compound & theory & remark & predicted Tauc gap [eV] \\
\hline
a-Y$_{0.28}$Ta$_{0.26}$Hf$_{0.25}$Ti$_{0.21}$O$_{x}$ & ML-r2SCAN with HSE06's shift & a learned potential made the glass; this method failed a lab check & 4.48 \\
a-YBAlO$_{x}$ (Y:B:Al = 48:46:6) & ML-r2SCAN with HSE06's shift & a learned potential made the glass; this method failed a lab check & 6.27 \\
amorphous hafnium aluminum oxynitride (Hf$_{0.87}$Al$_{0.13}$O$_{1.029}$N$_{0.604}$) & ML-r2SCAN with HSE06's shift & a learned potential made the glass; this method failed a lab check & 3.56 \\
a-Si$_{0.59}$Al$_{0.3}$Mg$_{0.06}$P$_{0.05}$O$_{x}$ & ML-r2SCAN with HSE06's shift & a learned potential made the glass; this method failed a lab check & 6.64 \\
a-Hf–Al–As–Se (14 at.% Hf, 8 at.% Al, 8 at.% As and 70 at.% Se) & ML-r2SCAN with HSE06's shift & a learned potential made the glass; this method failed a lab check & 1.68 \\
a-Sb–Te (6 at.% Sb and 94 at.% Te) & ML-r2SCAN with HSE06's shift & a learned potential made the glass; this method failed a lab check & 0.45 \\
a-Hf$_{0.55}$Si$_{0.23}$Al$_{0.22}$O$_{x}$ & ML-r2SCAN with HSE06's shift & a learned potential made the glass; this method failed a lab check & 5.79 \\
a-Ti$_{0.49}$Zn$_{0.26}$W$_{0.15}$Sn$_{0.1}$O$_{x}$ & ML-r2SCAN with HSE06's shift & a learned potential made the glass; this method failed a lab check & 3.97 \\
amorphous Ta78Mg22 oxide & ML-r2SCAN with HSE06's shift & a learned potential made the glass; this method failed a lab check & 4.75 \\
a-Ga$_{0.63}$Zr$_{0.37}$O$_{x}$ & ML-r2SCAN with HSE06's shift & a learned potential made the glass; this method failed a lab check & 4.65 \\
a-Ge–Si–Te (26 at.% Ge, 52 at.% Si and 22 at.% Te) & ML-r2SCAN with HSE06's shift & a learned potential made the glass; this method failed a lab check & 0.78 \\
a-Si–As–Te–Se (6 at.% Si, 5 at.% As, 13 at.% Te and 76 at.% Se) & ML-r2SCAN with HSE06's shift & a learned potential made the glass; this method failed a lab check & 1.22 \\